| formula | symmetry | system | functional | remark | result |
|---|---|---|---|---|---|
| cubic ordered InAs0.875P0.125 | #216 | H at an interstitial site (H_{i}) | ML-r²SCAN+rVV10 with HSE06 band edges | further charges may be stable | charge-state transition level (0/1+) referenced to the VBM 0.51 eV |
| Bi3Ni in contact with amorphous ZrO2 | - | - | ML-DFT-r2SCAN | a learned potential made the glass; this method failed a lab check | EWF 4.37 eV |
| cubic Ag3Sb2Sn | #217 | - | ML-r²SCAN+rVV10 | - | compression modulus 67 GPa |
| a-Ge43Te32Si25 | - | - | ML-r²SCAN+rVV10 | a learned potential made the glass | formation energy 0.12 eV per atom |
| junction between In0.125Ga0.875As0.75Sb0.25 and In0.125Ga0.875As on InP(001) | - | - | ML-HSE06 + SOC | this method failed a lab check | hole barrier from In0.125Ga0.875As0.75Sb0.25 into In0.125Ga0.875As 0.14 eV |
| tetragonal gadolinium niobate (GdNbO4) | #88 | - | ML-DFT-r2SCAN | - | estimated bandgap energy 4.39 eV |
| orthorhombic Hf4RhRu3 (116) | #47 | - | ML-DFT-r2SCAN | - | surface energy per unit area 2.29 J m⁻² |
| BaPd4Sn4 | I-4m2 | (100) surface | an ML model of the study of adsorption in HSE06+D4 (starting from r²SCAN's structures) | - | COOH adsorption energy (HSE06+D4) -1.20 eV |
| monoclinic Cu2HfNiO4 | #12 | - | ML-HSE06, on the structure from r²SCAN+U | - | optical permittivity ε_opt 4.93 |
| PbZnTeO6 | P321 | - | ML-DFT-r2SCAN | - | compression modulus 147 GPa |
| monoclinic Cu2GeS3 (010)/hexagonal GaN (10-10) | - | - | ML-r²SCAN+rVV10 with HSE06 band edges | - | hole barrier from Cu2GeS3 into GaN 1.51 eV |
| film of amorphous Hf0.6Sm0.4O1.8 on 4H-SiC | - | - | ML-r²SCAN with hybrid band edges | a learned potential made the glass; this method failed a lab check; 4f levels left out | CBO (Hf0.6Sm0.4O1.8 relative to 4H-SiC) 0.50 eV |